Estimated by a model fitted to DFT

At the estimated r²SCAN+rVV10 level, BiO2 (100) covered by Fe4N (110) (remark: this method failed a lab check: work of separation) shows a W_sep of 2.8 J/m2.
According to estimated r²SCAN+rVV10, Pd13Te3 (100) covered by Ti4O5 (001) has a W_sep of 2.6 J/m2.
According to estimated r²SCAN+rVV10, VIr3 (110) covered by Cr3C2 (001) has a W_sep of 5.5 J/m2.
According to estimated r²SCAN+rVV10, Ge2As2Te5 (0001) covered by ZnSe (111)B has a W_sep of 0.4 J/m2.
According to estimated r²SCAN+rVV10, BaTe2 (112) covered by hexagonal YSi2 (11-20) (remark: this method failed a lab check: work of separation) has a W_sep of 0.8 J/m2.
According to estimated r²SCAN+rVV10, SnO2 (101) covered by YSi (010) (remark: this method failed a lab check: work of separation) has a W_sep of 3.2 J/m2.
According to estimated r²SCAN+rVV10, I41/amd Sn(110) on Pmmn Cu3Ge(100) has a W_sep of 1.7 J/m2.
According to estimated r²SCAN+rVV10, BaH2 (100) covered by Cu (100) (remark: this method failed a lab check: work of separation) has a W_sep of 1.5 J/m2.
According to estimated r²SCAN+rVV10, Pnma Ir2Si(100) on F-43m GaP(100) (remark: this method failed a lab check: work of separation) has a W_sep of 3.8 J/m2.
At the estimated r²SCAN+rVV10 level, Fm-3m ScSb(100) on Pnma PdSi(101) shows a W_sep of 1.7 J/m2.
According to estimated r²SCAN+rVV10, Pnma Cr3C(010) on Pm-3m HoHg(111) has a W_sep of 3.7 J/m2.
According to estimated r²SCAN+rVV10, Fm-3m LiF(100) on R-3m NaLuS2(10-14) has a W_sep of 0.5 J/m2.
At the estimated r²SCAN+rVV10 level, a film of Pb (001) on LaGaO3 (010) (remark: this method failed a lab check: a work of adhesion's change between two substrates) shows a W_sep of 1.2 J/m2.
According to estimated r²SCAN+rVV10, a film of Bi (0001) on MoN (10−10) (remark: this method has passed no lab check, and failed one on pairs that react) has a W_sep of 0.7 J/m2.
At the estimated r²SCAN+rVV10 level, LaNi2 (110) covered by tetragonal MoO2 (001) shows a W_sep of 2.3 J/m2.
At the estimated r²SCAN+rVV10 level, PaAs2 (001) covered by CuSe2 (101) shows a W_sep of 1.1 J/m2.
At the estimated r²SCAN+rVV10 level, BaCu2O2 (001) covered by PaAs (100) (remark: this method failed a lab check: work of separation) shows a W_sep of 2.3 J/m2.
According to estimated r²SCAN+rVV10, NiSi2 (111) covered by NdTe (100) has a W_sep of 1.6 J/m2.
According to estimated r²SCAN+rVV10, Ca4As2O (001) covered by AlSb (100) has a W_sep of 1 J/m2.
At the estimated r²SCAN+rVV10 level, monoclinic Al2O3 (100) covered by NdOCl (001) shows a W_sep of 0.3 J/m2.
At the estimated r²SCAN+rVV10 level, TaB (111) covered by Pd3B (001) shows a W_sep of 4.1 J/m2.
At the estimated r²SCAN+rVV10 level, a film of Os (0001) on BeO (10−10) (remark: this method failed a lab check: a work of adhesion's change between two substrates) shows a W_sep of 1 J/m2.
According to estimated r²SCAN+rVV10, ScGe (010) covered by Bi (0001) has a W_sep of 0.8 J/m2.
At the estimated r²SCAN+rVV10 level, CaMg2Sb2 (0001) covered by Ag (110) (remark: this method failed a lab check: work of separation) shows a W_sep of 1.5 J/m2.